{"compound": "Ca8MgN4", "space_group": "I4/m, No. 87", "method": "ML-r²SCAN+rVV10", "predicted E_g [eV]": 0.0}